Values estimated by a neural network for materials that may not exist:

We ran ML-r2SCAN+rVV10 on As4In2K2MgRb2 (#50) and found that its heat of formation is -0.64 eV/atom.
We ran ML-r2SCAN+rVV10 on C12H24Cl2CuMn2V4Se8 (#2) and found that its effective mass (holes) is 15.3 m0.
We ran ML-r2SCAN+rVV10 on a film of L10 MnPt(001) on hexagonal YB2(10-11) (remark: this method failed a lab check) and found that its interfacial work of separation is 3.47 J/m2.
When a film of tetragonal WSi2(001) on cubic LaP(100) is calculated with ML-r2SCAN+rVV10 (remark: this method failed a lab check), the interfacial work of separation is 1.77 J/m2.
When non-crystalline In0.12As0.3Se0.58 is calculated with ML-r2SCAN+rVV10 (remark: a learned potential made the glass), the material density is 4.78 g/cm³.
When non-crystalline Si0.32Hf0.32Ge0.25Al0.11O1.94 is calculated with ML-r2SCAN+rVV10 (remark: a learned potential made the glass), the formation energy per atom is -2.87 eV/atom.
When MgWO (magnesium tungsten oxide) (#74) is calculated with ML-DFT (r2SCAN), the heat of formation is -1.42 eV/atom.
We ran ML-hybrid DFT (HSE06) on CrSeO6 (R-3) and found that its optical permittivity ε_opt is 7.02.
We ran an ML model of a dielectric-dependent hybrid + spin-orbit coupling on the BaxSr1−xHfO3 (x = 0.5)/BaSnxGe1−xO3 (x = 0.25) interface, strained to CaTiO3 (001) (remark: this method failed a lab check) and found that its valence band lineup (Ba0.5Sr0.5HfO3 measured from BaSn0.25Ge0.75O3) is -0.31 eV.
When CaCo on amorphous HfO2 is calculated with ML-DFT (r2SCAN) (remark: a learned potential made the glass; this method failed a lab check), the effective work function of the metal on the dielectric is 3.25 eV.
When an amorphous SiO2/HfO2 gate stack with 10.9×10¹⁴ cations/cm² in its 50% Ge–50% Li oxide dipole layer is calculated with ML-DFT (r2SCAN) (remark: a learned potential made the glass; this method failed a lab check; the HfO2 is largely crystalline), the Vt shift is -0.546 V.
We ran ML-DFT (r2SCAN) on Sr3Be2Cu2As4 (strontium beryllium copper arsenide) (#164) and found that its conduction-band effective mass is 0.64 m0.
We ran ML-DFT (r2SCAN) on magnesium metatitanate (#148) (temp. 300 K) and found that its κ_lat without phonon-isotope scattering is 11.9 W/(m·K).
We ran ML-r2SCAN+rVV10 on amorphous B77Fe23 oxide (remark: a learned potential made the glass) and found that its Young's modulus (Y) is 42.5 GPa.
When Ba2CaO3 (P1) (at 300 K) is calculated with ML-DFT (r2SCAN), the κ_lat without phonon-isotope scattering is 1.76 W/(m·K).
We ran ML-DFT (r2SCAN) on a dilute solid solution of sulfur in copper (#225) and found that its heat of solution ΔH_sol from the pure element is 0.70 eV.
We ran ML-DFT (r2SCAN) on CuMgGe3N5 (P2221) and found that its incompressibility is 171 GPa.
We ran ML-DFT (r2SCAN) on the In–Au antisite pair in La13In3Ga6Au6 intermetallic (#65) (charge: 0) and found that its defect formation energy E_form of a closely spaced antisite pair is 0.21 eV.
When non-crystalline Hf0.55Zr0.17Al0.17Nb0.11O1.97 is calculated with ML-r2SCAN+rVV10 (remark: a learned potential made the glass), the Young's modulus (Y) is 141 GPa.
We ran ML-DFT (r2SCAN) on Zn4SiN4 (Pnma) and found that its conduction-band effective mass is 0.221 m0.
When Ag3FeSi2Te5 (#166) is calculated with ML-DFT (r2SCAN), the modulus of rigidity is 20.9 GPa.
We ran ML-DFT (r2SCAN) on a neutral Na vacancy in NaAlSeS (Cc) (Na-rich) and found that its E_f is 3.42 eV.
When non-crystalline La0.63Ba0.22Al0.15O1.39 is calculated with ML-r2SCAN+rVV10 (remark: a learned potential made the glass), the Young's modulus (Y) is 66 GPa.
When the (100) facet of YLaO3 (yttrium lanthanum oxide) (#57) is calculated with ML-DFT (r2SCAN), the VBM depth below vacuum is 5.40 eV.
When a neutral Se-site vacancy in HgLi2Se3SiTe (#8) (Se-rich limit) is calculated with ML-r2SCAN+rVV10, the E_f is 1.98 eV.
When TaIr3 deposited on AlN(000-1) is calculated with ML-r2SCAN with HSE06 band edges (remark: this method failed a lab check), the n-type Schottky barrier is 2.40 eV.
We ran ML-r2SCAN+rVV10 on C2H6AlCl3Te (#57) and found that its conduction-band effective mass is 1.05 m0.
When a dilute solid solution of palladium in tin (#166) is calculated with ML-r2SCAN+rVV10, the heat of solution ΔH_sol from the pure element is -0.01 eV.
When Y3Ir4P4 (yttrium iridium phosphide) (#99) is calculated with ML-DFT (r2SCAN), the heat of formation is -1.21 eV/atom.
When non-crystalline Fe0.6Zr0.21W0.07Te0.12 is calculated with ML-DFT (r2SCAN) (remark: a learned potential made the glass), the material density is 8.16 g/cm³.
We ran ML-r2SCAN+rVV10 on monolayer PdS2 on Fe(110) and found that its unrelaxed interfacial cleavage energy is 3.27 J/m2.
We ran ML-hybrid DFT (HSE06) on interstitial O in Ga9Al7O24 (Pm) (remark: further charges may be stable) and found that its (0/−) thermodynamic transition level above the valence band edge is 2.79 eV.